Estimates, from a fitted model

Key facts about tetragonal BeH₈SeO₈ [I4̄c2]
• ML-estimated a lattice parameter: 9.80 ångströms
cubic Sn₂Tl₂Eu₃Se₈ [I4̄3d]; ML-estimated lattice constant; 8.48 Å
-- ML-estimated lattice constant of cubic Ni₀.₀₆V₀.₉₄ [Im3̄m] is 0.3039 nm
Figure 3. Structure of cubic Fe₄Be₃Si₃SI₁₂ [P4̄3n], whose ML-estimated a-axis lattice constant is 11.4 angstroms.